The following values are all machine-learning estimates of the named functional's results, rather than calculations or measurements. Some random noise has been added.

Within the ML-estimated HSE06 approximation, the pair binding strength (energy by which the neutral pair lies below its separate neutral constituents) for a vacancy on the O sublattice immediately neighbouring Ag on the In sublattice in InGaZnO4 (P2/m) takes the value 3.7 eV.
Going by ML-estimated HSE06, the incremental binding energy (separate cluster and interstitial minus the combined complex, all neutral) for a single Au interstitial added to a vacant site bordered by four Sb in substitutional positions in germanium should be 2.5 eV.
Our ML-estimated HSE06 estimate of the neutral-pair binding energy (positive when the pair is more stable than its separate neutral parts) for the nearest-neighbour configuration of B occupying one Si site and Ag occupying one Si site in SiGe (F-43m) is 0.2 eV.
For the best-site segregation energy (interface minus semiconductor interior) for Te on a host lattice site at the Ti2AlC (MAX phase)/Ge(001) interface (remark: an idealized interface), the ML-estimated r2SCAN value is -2.23 eV.
If ML-estimated HSE06 is used for the 1NN complex of S at a site normally held by N with a single Bi atom replacing N in BN (P63/mmc) (remark: all defects neutral), the resulting pair binding energy is about 0.6 eV.
